Estimated by a model fitted to DFT

Im-3m Na(110) on P-3m1 SrZn2P2(0001) by ML-predicted r2SCAN+rVV10 (remark: this method failed a lab check: work of separation) => work of separation per unit area 0.72 J/m²
P-6m2 TaN(11-20) on Pnma LaYO3(110) by ML-predicted r2SCAN+rVV10 (remark: this method failed a lab check: work of separation) => work of separation per unit area 2.24 J/m²
Si2CN4 (100) (Aea2)/Na2Se (111) (Fm-3m) stack by ML-predicted r2SCAN+rVV10 => work of separation per unit area 0.63 J/m²
HfTe2 (0001) (P-3m1)/Pt (110) (Fm-3m) stack by ML-predicted r2SCAN+rVV10 => work of separation per unit area 1.57 J/m²